Formula, Method, Remark, Formation energy per atom [eV/atom]
amorphous Si0.67Y0.26Al0.07O1.62N0.14, ML-r2SCAN meta-GGA, a learned potential made the glass, -2.98
amorphous Te35Sb34Se25As6, ML-r2SCAN+D3, a learned potential made the glass, -0.07
"amorphous Ta2O5-SiO2-Al2O3 (43.4 mol% Ta2O5 and 3.7 mol% Al2O3, balance SiO2)", ML-r2SCAN meta-GGA, a learned potential made the glass, -2.94
amorphous Se53Ge26Si15S6, ML-r2SCAN+D3, a learned potential made the glass, -0.27
"amorphous Al2O3-MgO (43.8 mol% MgO, balance Al2O3)", ML-r2SCAN meta-GGA, a learned potential made the glass, -3.05
amorphous Si0.54Al0.46O1.24N0.35, ML-r2SCAN meta-GGA, a learned potential made the glass, -2.53
amorphous La0.53Ta0.47O1.8N0.11, ML-r2SCAN meta-GGA, a learned potential made the glass, -3.18
amorphous Si0.6Al0.33Ta0.07O1.71N0.11, ML-r2SCAN meta-GGA, a learned potential made the glass, -2.82
amorphous As14Se74O12, ML-r2SCAN+D3, a learned potential made the glass, -0.08
"amorphous TeO2-TiO2-La2O3 (27.1 mol% TiO2 and 13 mol% La2O3, balance TeO2)", ML-r2SCAN meta-GGA, a learned potential made the glass, -2.25
amorphous S44Ge23Sb19As10Se4, ML-r2SCAN+D3, a learned potential made the glass, -0.13
amorphous Si90Al10 oxynitride with 27% N, ML-r2SCAN meta-GGA, a learned potential made the glass, -2.33
amorphous Se40As26Te19Si15, ML-r2SCAN+D3, a learned potential made the glass, -0.11
amorphous Te40Ga29Se17Si14, ML-r2SCAN+D3, a learned potential made the glass, -0.28
amorphous As46Sr37Ta17 oxynitride with 20% N, ML-r2SCAN meta-GGA, a learned potential made the glass, -2.31
amorphous Sb19Si20Se61, ML-r2SCAN+D3, a learned potential made the glass, -0.31